Compound & Space group & Case & Theory & Remark & Result \\
\hline
InxGa1−xAs (x = 0.25)/AlAs interface, pseudomorphic on InP(001) & - & - & ML-HSE06 + spin-orbit coupling & this method failed a lab check & hole barrier from the first layer into the second 0.5 eV \\
BePd/c-BN(001) Schottky contact & - & - & ML-r2SCAN with HSE06 band edges & this method failed a lab check & electron barrier 3.0 eV \\
film of Li3As(0001) on CuGaS2(101), coincidence cell 2 & - & - & ML-r2SCAN+rVV10 & this method failed a lab check & work of separation 0.9 J/m² \\
MnZnSb3S6F24 & C2/m & - & ML-r2SCAN+rVV10 & - & shear modulus 9 GPa \\
TiAlN2(001) [rock salt (100)] on top of SrS(100) & - & - & ML-r2SCAN+rVV10 with HSE06 band edges & this method failed a lab check & electron barrier 0.1 eV \\
ReTi on HfO2, with 7 O/nm² at the interface & - & - & ML-r2SCAN & a learned potential made the glass; this method failed a lab check & effective work function 4.0 eV \\
monocalcium silicate & C2/c & O self-interstitial & ML-HSE06 & further charges may be stable & transition level above valence band (+1/0) 0.9 eV \\
90.1SiO2–7.1Y2O3–2.7P2O5 glass (mol%) & - & - & ML-r2SCAN+rVV10 & a learned potential made the glass & formation energy -3.0 eV/atom \\
Sc3Pd5 & P4/mmm & - & ML-r2SCAN & - & bulk modulus 133 GPa \\
Co2NiPdGa2 & P-3m1 & (10-12)-oriented surface & ML-r2SCAN & - & surface energy 1.7 J/m² \\
Be2BPN4 & Pmn21 & B-on-N antisite defect & ML-r2SCAN with HSE06 band edges & further charges may be stable & transition level above valence band (+1/0) 2.0 eV \\
Al3Be on HfO2, with 4.5 O/nm² at the interface & - & - & ML-r2SCAN & a learned potential made the glass; this method failed a lab check & effective work function 3.5 eV \\
PdAl & R-3m & (01-12)-oriented surface & ML-r2SCAN+rVV10 & - & work function 4.7 eV \\
Nb3Pd & Cmmm & - & ML-r2SCAN & - & plasma frequency 5.9 eV \\
dysprosium sesquioxide & Ia-3 & - & ML-r2SCAN & - & electronic permittivity 3.8 \\
4H SiC(11-20) on a hexagonal MoS2(0001) substrate & - & - & ML-r2SCAN+rVV10 with HSE06 band edges & - & valence offset (film less substrate) -0.5 eV \\
MnFe3Co16PdSe4 & P3m1 & - & ML-HSE06 & - & predicted band gap 0.0 eV \\
SnSb2O7 & P21/c & - & ML-r2SCAN+rVV10 & - & bulk modulus 172 GPa \\
Sc3Zn2Co15Ge21Pd6 & C2/m & - & ML-r2SCAN & - & bulk modulus 152 GPa \\
Sr(NO3)2 & Pa-3 & (110) surface, from the bulk band edges & ML-r2SCAN & - & ionization potential 8.2 eV \\
YSr3Zn4 & P4/mmm & - & ML-r2SCAN & - & formation energy -0.2 eV per atom \\
MnAu6Zn12 & R-3 & - & ML-r2SCAN & - & formation energy -0.2 eV per atom \\
Zn2Ga2O5 & Pmc21 & - & ML-r2SCAN+rVV10 & - & mean lattice thermal conductivity with one isotope of each element at 300 K by the Boltzmann equation in r2SCAN 10 W/(m K) \\
Co2B3TeMo6O24 & P21/c & - & ML-r2SCAN+U, with HSE06's ε∞ & - & static dielectric constant 10 \\
IrNb on amorphous SiO2 & - & - & ML-r2SCAN & a learned potential made the glass & unrelaxed work of separation 1.8 J/m² \\
CrSBr bilayer & - & - & ML-r2SCAN+rVV10 & this method failed a lab check & work of separation 0.24 J/m² \\
In0.375Al0.3125Ga0.3125Sb/In0.8125Al0.1875Sb on In0.5Ga0.5Sb(001) & - & - & ML-HSE06 + spin-orbit coupling & this method failed a lab check & hole barrier from the first layer into the second -0.1 eV \\
Ge10H16ClAs3O3 & P-1 & - & ML-HSE06 & - & predicted band gap 3.0 eV \\
Hf3ZrTi3SiO8 & Cmmm & - & ML-r2SCAN, quasi-harmonic to first order & - & mean linear thermal expansion at 300 K by r2SCAN 6 10⁻⁶/K \\
Fm-3m Rh(100) on Pna21 ZnSiN2(010) & - & - & ML-r2SCAN+rVV10 with HSE06 band edges & this method failed a lab check & electron barrier 2.6 eV \\
AuTeS & P21/c & (110)-oriented surface & ML-r2SCAN+rVV10 & - & ionization potential 5.2 eV \\
Ge26S31Te35Se8 glass & - & - & ML-r2SCAN & a learned potential made the glass & static dielectric constant 13 \\